Values estimated by a neural network for possibly hypothetical materials

compound	space group	theory	remark	predicted E$_{gap}$ [eV]
triclinic Ho$_{2}$Hf$_{6}$Pd$_{2}$S$_{19}$	P$\bar{1}$	ML-HSE06	4f levels left out	1.2
tetragonal K$_{2}$NaNbS$_{4}$	I$\bar{4}$2m	ML-HSE06	-	3.0
InAl7N8	Cm	ML-DD-r2SCANH with spin-orbit coupling	-	5.4
Na2ReBi	P2/m	ML-HSE06	-	0.0
Ga8Po3Sb4Te8S	P-1	ML-HSE06	-	1.2
orthorhombic W$_{2}$RhPt$_{5}$	Amm2	ML-HSE06	-	0.0
Cd3Al7B12	P3m1	ML-HSE06	-	0.0
cubic Ga$_{15}$BiAs$_{16}$	I$\bar{4}$3m	ML-HSE06	-	0.4
triclinic Ag$_{2}$B$_{4}$O$_{7}$	P$\bar{1}$	ML-HSE06	-	3.8
monoclinic Rb$_{2}$TiCl$_{4}$F$_{2}$	C2/m	ML-HSE06	-	3.6
cubic Ba$_{2}$LaSbO$_{6}$	Fm$\bar{3}$m	ML-HSE06	-	5.7
Ba2AsPN	P21/m	ML-HSE06	-	0.0
YCuW2O8	P-1	ML-HSE06	-	2.5
orthorhombic BaLaPdS$_{3}$	Cmcm	ML-HSE06 with spin-orbit coupling	-	0.0
SiNi2IrS5	Imm2	ML-HSE06	-	0.2
orthorhombic ZnBe$_{3}$Te$_{4}$	Pmn2$_{1}$	ML-GW (G0W0@r2SCAN)	-	3.3
orthorhombic antimony(III) oxyfluoride	Pna2$_{1}$	ML-HSE06	-	4.5
tetragonal Sr$_{2}$SeO	P4/nmm	ML-HSE06	-	3.3
trigonal GdSiBO$_{5}$	P3$_{1}$	ML-HSE06	-	7.0
hexagonal lithium scandate	P6$_{3}$/mmc	ML-HSE06	-	5.6
monoclinic TmPtO$_{3}$	P2$_{1}$/c	ML-HSE06	4f levels left out	2.1
rhombohedral AcSI	R$\bar{3}$m	ML-HSE06	-	3.8
tetragonal Cs$_{2}$PaOCl$_{5}$	I4mm	ML-HSE06	-	5.0
trigonal In$_{6}$AsP$_{5}$	P31m	ML-HSE06	-	1.3
monoclinic ScGaSiO$_{5}$	P2$_{1}$/c	ML-DD-r2SCANH with spin-orbit coupling	-	7.6
monoclinic CuZnGe$_{2}$O$_{6}$	C2/c	ML-HSE06	-	3.6
cubic Ba$_{3}$BiI$_{3}$	I4$_{1}$32	ML-HSE06	-	1.8
C15H11NO2S	P-1	ML-HSE06	-	3.4
triclinic Mn$_{2}$Ti$_{3}$Sb(PO$_{4}$)$_{6}$	P1	ML-HSE06	-	1.6
rhombohedral Sr$_{5}$Np$_{2}$U$_{3}$Pd$_{5}$Se$_{15}$	R3	ML-HSE06	-	1.0
W32SeS63	P3m1	ML-HSE06	-	1.3
Y2Ta2O7Cl2	C2/m	ML-HSE06	-	4.7